A fitted model's guesses for real and hypothetical materials

According to ML-r2SCAN, amorphous W-B-N (9 at.% B and 7 at.% N, balance W) (remark: a learned potential made the glass) has a density of 16.65 g/cm³.